- TaOBr₂ in bilayer form: ML-r2SCAN+rVV10 (remark: this method failed a lab check) energy per unit area required to separate the layers 0.23 J/m2
- largely disordered Al₃Ni–amorphous Al₂O₃ interface, with 2 interfacial O atoms per nm²: ML-r²SCAN (remark: a learned potential made the glass) work of separation W_sep without relaxation 2.2 J/m2
- solid solution of tin in tungsten at a temperature of 400 K: ML-r²SCAN segregation free energy at grain boundaries (ΔF_seg) -1.5 eV
- Sr₂HOBr (space group P3m1, No. 156): ML-r2SCAN+rVV10 electron band mass 0.8 m_e
- GaSbO₄ (space group P2₁/c, No. 14), vacancy on the O sublattice: ML-r2SCAN with HSE06 band edges (remark: further charges may be stable) (+/0) defect level above the top of the valence band 2.2 eV
- film of LaAsTe(100) [Pnma] on TcP₃(100) [Pnma]: ML-r2SCAN+rVV10 with HSE06 band edges band offset VBM(LaAsTe) − VBM(TcP₃) 0.5 eV
- Sb₃Se₄ (space group R-3m, No. 166), (10-17) facet: ML-r2SCAN+rVV10 γ_surf 0.2 J/m2
- LaPdIn (space group P-62m, No. 189): ML-r²SCAN estimated bandgap 0.0 eV
- crystalline TaN–amorphous ZrO₂ interface: ML-r²SCAN (remark: a learned potential made the glass; this method failed a lab check) eWF 4.3 eV
- Rb2Te5Pb8S5 (space group R-3): ML-r2SCAN+rVV10 modulus of rigidity (G) 18 GPa
- Cu2Mo2S3O3 (space group P4/mcc): ML-r²SCAN ρ(300 K) 67 μΩ-cm
- Sc₃MgO (space group Pm-3m, No. 221), (210) facet: ML-r²SCAN workfunction 3.4 eV